Estimated by a model fitted to DFT

Within ML-r²SCAN+rVV10, Re (10-11) with a CoSi (100) overlayer is found to have an ideal work of separation (W_sep) of 4.81 J m-2.

Within ML-r²SCAN+rVV10, MoSe₂ (0001) with an IrSi (101) overlayer (remark: this method failed a lab check: work of separation) is found to have an ideal work of separation (W_sep) of 0.52 J m-2.

LiH (100) with a TaB₂ (10-11) overlayer was studied in ML-r²SCAN+rVV10 (remark: this method failed a lab check: work of separation), where its ideal work of separation (W_sep) equals 1.36 J m-2.

Within ML-r²SCAN+rVV10, Fm-3m Pd(100) on Pm-3m HoHg(100) is found to have an ideal work of separation (W_sep) of 4.49 J m-2.